{"compound": "amorphous Ba-doped GeO₂ (20 cation % Ba)", "method": "ML-r2SCAN+rVV10", "remark": "a learned potential made the glass", "density ρ [g/cc]": 4.42}